Machine-learning estimates, not calculations

| formula | method | remark | ideal work of separation [J/m^2] |
|---|---|---|---|
| tetragonal SnO2(100)/tetragonal Ba2ZrO4(001) interface | ML-predicted r2SCAN+rVV10 | - | 0.7 |
| I4/mcm Ta5Ge3(110) on R-3m B6P(0001) | ML-predicted r2SCAN+rVV10 | this method failed a lab check: work of separation | 4.1 |
| CsCl-type YAg(110)/hexagonal YGa2(11-20) interface | ML-predicted r2SCAN+rVV10 | - | 2.3 |
| rhombohedral RbHoS2(0001)/rhombohedral RbNdS2(0001) interface | ML-predicted r2SCAN+rVV10 | - | 1.2 |
| hexagonal LiO(0001)/hexagonal GaN(10-10) interface | ML-predicted r2SCAN+rVV10 | - | 1.4 |
| B2 NdZn(111)/B3 AlSb(111)B interface | ML-predicted r2SCAN+rVV10 | this method failed a lab check: work of separation | 2.1 |
| cubic ZrN(100)/hexagonal Zr(0001) interface | ML-predicted r2SCAN+rVV10 | - | 2.9 |
| rhombohedral LaCuO2(01-12)/tetragonal YPO4(110) interface | ML-predicted r2SCAN+rVV10 | - | 0.8 |
| P-6m2 NbN(10-10) on R-3m Pt3Te4(0001) | ML-predicted r2SCAN+rVV10 | - | 0.5 |
| monoclinic Ir4Si5(001)/tetragonal Cu2CdSiTe4(103) interface | ML-predicted r2SCAN+rVV10 | this method failed a lab check: work of separation | 1.3 |
| orthorhombic FeAl3Si2(001)/hexagonal NbSe2(0001) interface | ML-predicted r2SCAN+rVV10 | - | 1.5 |
| face-centered cubic Pd(110)/orthorhombic LaRhO3(100) interface | ML-predicted r2SCAN+rVV10 | this method failed a lab check: work of separation | 2.3 |
| Fm-3m Co2FeAl(110) on P63/mcm Zr5Si3(10-10) | ML-predicted r2SCAN+rVV10 | - | 4 |
| C49 ZrSi2(010)/cubic AcH2(111) interface | ML-predicted r2SCAN+rVV10 | - | 2 |
| cubic YB12(111)/L12 VRh3(100) interface | ML-predicted r2SCAN+rVV10 | - | 6 |
| tetragonal TiAl(101)/rhombohedral RbHoSe2(10-14) interface | ML-predicted r2SCAN+rVV10 | this method failed a lab check: work of separation | 1 |